Estimated by a model fitted to DFT

crystal; functional; remark; work of separation (WoS) [J m-2]
Ni₃C(01-12) on a NdB₆(111) substrate; ML-predicted r2SCAN+rVV10; -; 3.15
FeNi₃(110) on an Ac₂O₃(0001) substrate; ML-predicted r2SCAN+rVV10; this method failed a lab check: work of separation; 1.97
Tm(10-11) on an YVO₄(100) substrate; ML-predicted r2SCAN+rVV10; this method failed a lab check: work of separation; 2.68
YP(100) on a SrPd₅(0001) substrate; ML-predicted r2SCAN+rVV10; -; 2.53